Within ML-r2SCAN+rVV10, ZnO (0001)A [P6₃mc]/LaMg (100) [Pm3̄m] (remark: this method failed a lab check) is found to have a work of separation of 3.72 J/m².
Within ML-r2SCAN+rVV10, P63/mmc Zr2InN(0001) on Fm-3m LaSe(100) (remark: this method failed a lab check) is found to have a work of separation of 1.94 J/m².
NbN (100) [Fm3̄m]/Ti₃O (0001) [P3̄1c] was studied in ML-r2SCAN+rVV10 (remark: this method failed a lab check), where its work of separation equals 3.92 J/m².
TiB (210) [Pnma]/SnF₃ (110) [Fm3̄m] was studied in ML-r2SCAN+rVV10 (remark: this method failed a lab check), where its work of separation equals 2.01 J/m².
Within ML-r2SCAN+rVV10, CaF₂ (110) [Fm3̄m]/Xe (111) [Fm3̄m] (remark: this method failed a lab check) is found to have a work of separation of 0.14 J/m².
Im-3m V(110) on I4/mmm NbPd3(001) was studied in ML-r2SCAN+rVV10 (remark: this method failed a lab check), where its work of separation equals 5.25 J/m².
BaWO₄ (001) [I4₁/a]/Se (101̄0) [P3₁21] was studied in ML-r2SCAN+rVV10 (remark: this method failed a lab check), where its work of separation equals 0.31 J/m².
Within ML-r2SCAN+rVV10, Bi₂Se₃O₁₀ (100) [C2/c]/Cu₂ZnSnS₄ (100) [I4̄] (remark: this method failed a lab check) is found to have a work of separation of 0.56 J/m².
Within ML-r2SCAN+rVV10, ZnSe (100) [F4̄3m]/NaInS₂ (101̄4) [R3̄m] (remark: this method failed a lab check) is found to have a work of separation of 0.67 J/m².
Within ML-r2SCAN+rVV10, YNi₂ (111) [Fd3̄m]/RhSi (100) [P2₁3] (remark: this method failed a lab check) is found to have a work of separation of 3.39 J/m².
Within ML-r2SCAN+rVV10, CdS (112̄0) [P6₃mc]/CaCd₂Sb₂ (0001) [P3̄m1] (remark: this method failed a lab check) is found to have a work of separation of 0.60 J/m².
Ni (111) [Fm3̄m]/Ti₉Se₂ (010) [Pbam] was studied in ML-r2SCAN+rVV10 (remark: this method failed a lab check), where its work of separation equals 3.21 J/m².